{"formula": "Ta2Rh5Sb", "sg": "P4/mmm", "xc": "ML-r2SCAN", "shear modulus μ [GPa]": 81}
{"formula": "bilayer Ta2MoS6", "xc": "ML-r²SCAN+rVV10", "remark": "this method failed a lab check", "separation work [J/m2]": 0.37}
{"formula": "Sn21.6Ge7.3Zn3.5Al2.4O65.1 glass", "xc": "ML-r²SCAN with HSE06's shift", "remark": "a learned potential made the glass; this method failed a lab check", "estimated Eg (Tauc) [eV]": 2.5}
{"formula": "amorphous Si64Al21Nd15 oxide", "xc": "ML-HSE06", "remark": "a learned potential made the glass", "estimated Eg (with band tails) [eV]": 5.7}